## junction between La0.5Bi0.5Al0.25Sc0.75O3 and LaGa0.25Sc0.75O3 (substrate: SrTiO3(001))
an ML model of a dielectric-dependent hybrid + spin-orbit coupling results
remark: this method failed a lab check
hole barrier from the first layer into the second: 0.88 eV

## Sb3Sc10Sn3 [P-62m, no. 189]
ML-r2SCAN, quasi-harmonic to first order results
mean linear thermal expansion at 300 K by r2SCAN: 11.6 10⁻⁶/K

## SiYZn11 [C2/m, no. 12]
ML-r²SCAN results
estimated band gap: 0.00 eV

## amorphous ZrO2 with a Pd3Au metal gate, with 7 interfacial O atoms per nm²
ML-r²SCAN results
remark: a learned potential made the glass
unrelaxed work of separation: 2.11 J/m²

## C7H9O [Fdd2, no. 43]
ML-r2SCAN+rVV10 results
electron effective mass: 5.0 electron masses

## Mg5Ni [Cmmm, no. 65], (001) slab
ML-r²SCAN results
surface energy: 0.82 J/m²

## VSi2/F-terminated diamond (110) Schottky contact
ML-r²SCAN results
interface energy: -2.53 J/m²

## V [P6_3/mmc, no. 194], dilute-limit Sn incorporation
ML-r²SCAN results
heat of solution from its element: -0.45 eV

## Ru3S11SeW3 [P2/c, no. 13]
ML-r²SCAN results
bulk modulus: 38.1 GPa

## Sb2O2(SO4) [P21212]
ML-HSE results
electronic permittivity: 3.42

## Fe6Te17Zn16 [C2, no. 5]
ML-HSE results
estimated band gap: 1.42 eV

## Cr9Nb3O16S8 [I4/mcm, no. 140], (110) slab
ML-r²SCAN results
work function: 5.37 eV